| Compound | Symmetry | Functional | Cell volume per atom [Å³ per atom] |
|---|---|---|---|
| Hf₄₆Al₁₄S₅N₈ | C2/m, no. 12 | ML-r²SCAN | 17.9 |
| K₄SrBi₆S₁₂ | C2/m, no. 12 | ML-r2SCAN+rVV10 | 27.3 |
| BaScAgSe₃ | Cmcm, no. 63 | ML-r²SCAN | 25.6 |
| MnNiRu4SnSb | P4/mmm | ML-r²SCAN | 14.6 |
| Ba₂(ClO₂)₄·7H₂O | C2/c, no. 15 | ML-r2SCAN+rVV10 | 11.4 |
| Ag₃Ta₂In₃ | Immm, no. 71 | ML-r²SCAN | 19.3 |
| BaCu(SiO₃)F₂ | P6₃/m, no. 176 | ML-r2SCAN+U | 13.0 |
| Sc2NpO4 | P-1 | ML-r2SCAN+U+rVV10 | 13.6 |
| TbBiF6 | P321 | ML-r²SCAN | 13.7 |
| GaSi₄ | Im3̄m, no. 229 | ML-r²SCAN | 19.7 |
| CsNa₂Br₃ | P3̄m1, no. 164 | ML-r2SCAN+rVV10 | 32.3 |
| K2NaSnAs4AtO9 | P-1 | ML-r2SCAN+rVV10 | 18.0 |